# A fitted model's guesses for possibly hypothetical materials

With ML-r²SCAN with HSE06 band edges, we obtain for a Tm substitutional on Sr in TiSr2O3F2 (space group P4/nmm) (in the growth that favours it most) (remark: further charges may be stable) an energy of defect formation with the Fermi level at the gap centre of -0.50 eV.
With ML-r²SCAN+U, we obtain for CoNi3Gd8O16 (space group C2/m) an estimated E_gap of 2.56 eV.
With ML-r²SCAN, we obtain for the AlGa26NbTi8SrO5 (105) surface (space group I4mm) a work function φ of 4.01 eV.
With ML-r²SCAN with HSE06 band edges, we obtain for an Er substitutional on Ca in SnTiCa2Ge2O10 (space group P-1) (remark: further charges may be stable; 4f levels left out) a transition level ε(+/0) measured from the VBM of 3.83 eV.
With ML-HSE, we obtain for a Cr substitutional on Mg in MgSeO4 (space group Cmcm) (remark: further charges may be stable) a transition level ε(0/−) measured from the VBM of 4.56 eV.
With ML-r²SCAN, we obtain for a-HfSiO4 with an Au3La overlayer, with 2 O/nm² at the interface (remark: a learned potential made the glass) an ideal work of separation with unrelaxed surfaces of 1.90 J m⁻².
With ML-vdW-DF-cx, we obtain for the Ni3GeTe2 (10-12) surface (space group P63/mmc) a work function φ of 4.67 eV.
Calculations on ZnPbAg2F6 (space group P21/c) with ML-HSE yield an electronic part of the relative permittivity (εel) of 2.99.
With ML-r²SCAN+rVV10, we obtain for LaScTe3 (space group Fddd) a formation energy from the elements of -1.62 eV/atom.
Calculations on a ZrSiS contact to ML ZrS2 with ML-r²SCAN+rVV10 with HSE06 band edges (remark: this method failed a lab check) yield a Schottky barrier Φn of 0.28 eV.
Calculations on C6H4LiNO3 (space group C2/c) with ML-HSE yield an estimated E_gap of 3.83 eV.
With ML-r²SCAN+rVV10 with HSE06 band edges, we obtain for the OsP2(101) [Pnnm]/Ba2ZnN2(001) [I4/mmm] heterojunction a VBO (film − the substrate) of -0.15 eV.
With ML-r²SCAN+rVV10, we obtain for GePtS3 (space group Pnma) (temperature: 300) an isotopically pure average lattice thermal conductivity at 300 K (r2SCAN, BTE) of 17.0 W m⁻¹ K⁻¹.
Calculations on an O interstitial in Sr2SiO4 (space group Pnma) with ML-r²SCAN with HSE06 band edges (remark: further charges may be stable) yield a transition level ε(+/0) measured from the VBM of 0.86 eV.
With an ML model of a dielectric-dependent hybrid+SOC, we obtain for KNb0.75Sb0.25O3/BiAl0.25Sc0.75O3 on YScO3(001) (remark: this method failed a lab check) a VBO (first layer − the second layer) of -1.09 eV.
Calculations on PtRh2La3 (space group C2/c) with ML-r²SCAN yield a bulk modulus of 77 GPa.
With ML-HSE06+SOC, we obtain for the In0.1875Al0.8125As0.75Sb0.25–Ga0.125In0.875P heterointerface (substrate: InP(001)) (remark: this method failed a lab check) a VBO (first layer − the second layer) of 0.30 eV.
With ML-r²SCAN, we obtain for RhRu2Ti3 (space group P4/mmm) an estimated E_gap of 0.00 eV.
Calculations on InPtBa (space group P-6m2) with ML-r²SCAN+rVV10 yield a shear modulus of 13.1 GPa.
Calculations on the (20-21) surface of ScTiIr (space group P-62m) with ML-r²SCAN yield a work function φ of 3.62 eV.
With ML-r²SCAN, we obtain for Zr6Si2SnN12 (space group P63) a formation energy from the elements of -1.44 eV/atom.
Calculations on the AuAgGa4In4 (010) surface (space group C2) with ML-RPBE yield an Ead of H using RPBE of 0.31 eV.
With ML-r²SCAN, we obtain for Al4Pt3ScLa2 (space group P-4m2) an estimated E_gap of 0.00 eV.
With ML-DD-RSH-CAM, we obtain for a S substitutional on As in NaAs (space group P212121) (remark: further charges may be stable) a transition level ε(+/0) measured from the VBM of 0.66 eV.